Estimated by a model fitted to DFT

Compound  Space group  System  Functional  Remark  Result
rutile SnO₂  P4₂/mnm  tellurium substitutional on oxygen paired with a nitrogen substitutional on oxygen  estimated hybrid DFT (HSE06)  -  E_bind (positive if bound) for p-type limit, EF = Ev -2.45 eV
zinc-blende GaAs  F-43m  As on Ga's site next to interstitial Ni  ML-estimated hybrid DFT (HSE06)  -  E_bind (positive if bound) for As_Ga× + Niᵢ× → (As_Ga-Niᵢ)× 0.51 eV
molybdenite (MoS₂)  P6₃/mmc  lithium substitutional on molybdenum paired with a potassium substitutional on molybdenum  ML-estimated hybrid DFT (HSE06)  -  E_bind (positive if bound) for K_Mo× + Li_Mo× → (K_Mo-Li_Mo)× 2.67 eV
sapphire (Al₂O₃)  -  calcium substitutional on aluminum paired with an aluminum antisite on the oxygen site  ML-predicted hybrid DFT (HSE06)  shallow levels aren't counted  (+2/0) transition level above the valence band 4.3 eV
diamond cubic Si  -  chromium in an interstitial position paired with palladium at a substitutional site  ML-estimated hybrid DFT (HSE06)  -  E_bind (positive if bound) for Pd_Si× + Crᵢ• → (Pd_Si-Crᵢ)• 0.86 eV
SiGe  F4̄3m  carbon hopping between interstitial positions, ordered zinc-blende, charge state -2  ML-hybrid DFT (HSE06)  -  migration barrier 0.91 eV
wurtzite AlN  P63mc  I on N's site next to Li on Al's site  ML-predicted hybrid DFT (HSE06)  -  E_bind (positive if bound) for I_N•• + Li_Al′′ → (I_N-Li_Al)× 3.33 eV
ZnGaInO₄  P2/m  sodium substitutional on gallium paired with a magnesium substitutional on zinc, alloy with ordered site occupancy  ML-predicted hybrid DFT (HSE06)  -  E_bind (positive if bound) for Mg_Zn× + Na_Ga× → (Mg_Zn-Na_Ga)× 0.07 eV